Estimates, from a fitted model

ML-estimated refractive index n
Ca6NdBrO7 | 1.88
SrCa(SiO$_3$)$_2$ | 1.67
BeGaAgHg$_2$Te$_5$ | 3.34
K2Fe2(TeO4)3 | 1.96
CrPW$_2$O$_8$ | 2.14
TiPb2I2O3 (space group P4/mbm) | 2.50
Rb$_2$CaPd$_2$O$_6$ | 2.20
C$_2$MgO$_6$Sr | 1.63
Al$_{0.8}$In$_{0.2}$TeBr$_7$ | 2.10
CeYO$_3$ | 2.00
MgNbRuO$_5$ | 2.37
AlCO$_3$ (space group R$\bar{3}$c, no. 167) | 1.73
Cd$_{0.98}$Zn$_{0.02}$Ga$_2$S$_4$ (space group I$\bar{4}$, no. 82) | 2.31
SiMoO$_4$ | 2.15
Sb$_{1.9}$Bi$_{0.1}$P$_3$H$_3$O$_9$ | 1.83
HNiB$_3$O$_6$ | 1.72
Rb$_{0.6}$Cs$_{0.4}$Cl | 1.54
SiRuO$_4$ | 2.66
Li$_6$Mn$_2$WC$_4$O$_{16}$ | 1.74
Li3TbSi3H2O10 | 1.62
Mg(NF$_3$)$_2$Br$_2$ | 1.51
CrIF$_6$ | 1.62
Co0.0525Fe0.9975Mn0.01Ge0.96H6O6 | 1.70
Li2Ni2(SO4)3 | 1.64